A fitted model's guesses for real and hypothetical materials.

Formula & Space group & Case & Theory & Remark & Result \\
\hline
BaHoS2F & P4/nmm & - & ML-r²SCAN+rVV10 shifted to the HSE06 gap & - & theoretical maximum power conversion efficiency of a 0.5 μm thick solar cell from direct absorption 7.5 % \\
Ba2MgZnBi4 & I-4m2 & - & ML-r²SCAN+rVV10 & - & mass density 7.58 g/cm^3 \\
HfFe2Si2B & P4/mmm & - & ML-DFT (r2SCAN) & - & saturation magnetic polarisation J_s 0.045 T \\
CsIrHCl6 & P1 & - & ML-r²SCAN+rVV10 & - & estimated minimum direct band gap 0.37 eV \\
ZrNbPt6 intermetallic & P4/mmm & - & ML-DFT (r2SCAN) & - & Fermi-surface rms average of v_F 2.75 ×10⁵ m/s \\
CaAg6Mg6 intermetallic & P21/m & - & ML-DFT (r2SCAN) & - & interband ε_2 at 1.25 eV 21.1 \\
CaMgSnO4 & Imma & - & ML-DFT (r2SCAN) & - & F_vib(200 K) 57.0 meV atom⁻¹ \\
cesium gold selenide (CsAuSe) & P-1 & - & ML-GW (G0W0@r²SCAN) & - & estimated minimum direct band gap 3.15 eV \\
Y4CoSe3 & Cmmm & - & ML-DFT (r2SCAN) & - & interband ε_2 at 1 eV 13.7 \\
PrPS4 & I41/acd & - & ML-r²SCAN shifted to the HSE06 gap & - & optical anisotropy Δn (589 nm) 0.043 \\
thallium yttrium tungsten selenide (TlYW2Se6) & P21/c & - & ML-r²SCAN + spin-orbit coupling & - & band gap E_g including spin-orbit coupling (r2SCAN) 1.00 eV \\
SrBe2P2 & P-3m1 & - & ML-r²SCAN+rVV10 and r²SCAN & - & band strength A of the most intense IR absorption 1991 km/mol \\
barium vanadium silicide (Ba3V4Si4) & I-43m & - & ML-DFT (r2SCAN) & - & lowest plasmon frequency 12.3 eV \\
MnGa2 intermetallic & Pbam & - & ML-DFT (r2SCAN) & - & magnetization M 0.000 μB per atom \\
GdY9Ga13Pd21 & Aem2 & (111) surface & ML-DFT (r2SCAN) & - & half the trace of the surface stress tensor (tensile positive) 1.31 N/m \\
SeSn2O5 & P-1 & - & ML-r²SCAN+U & - & elastic stiffness C13 16 GPa \\
NaAcW2O8 & Pnnm & - & ML-DFT (r2SCAN) & - & F_vib(298 K) 33 meV atom⁻¹ \\
LaIn3Ga2Ni7Sb2 & C2 & - & ML-DFT (r2SCAN) & - & lowest plasmon frequency 13.6 eV \\
GaAs1−xSbx (x = 0.125)/GaP1−xSbx (x = 0.3125) heterojunction, pseudomorphic on GaAs(001) & - & - & ML-HSE06 + spin-orbit coupling & - & estimated band gap of GaAs0.875Sb0.125 1.05 eV \\
ordered ScSb0.2As0.8 & I4/m & - & ML-DFT (r2SCAN) & - & absorption cross section per particle volume (C_abs/V) for a small sphere immersed in water, 700 to 1350 nm 4.43 μm²/μm³ \\
calcium oxide (CaO2) & C2/c & oxygen-site chlorine (Cl_O) & ML-hybrid DFT (HSE06) & further charges may be stable & charge-state transition level (0/-) under the CBM 3.21 eV \\
Li3AuZnGaAs3 & C2221 & - & ML-DFT (r2SCAN) & - & lower limit of lattice thermal conductivity 0.735 W/(m K) \\
glassy Ge–Si–In–O (12.3 at.% Ge, 12 at.% Si, 10.9 at.% In and 64.9 at.% O) & - & - & ML-r²SCAN with HSE06's shift & a learned potential made the glass; this method failed a lab check & refractive index n at λ = 633 nm 1.732 \\
Ru2Co intermetallic & C2/m & - & ML-DFT (r2SCAN) & - & absorption cross section per particle volume (C_abs/V) for a small sphere immersed in water, 400 to 700 nm 6.36 μm²/μm³ \\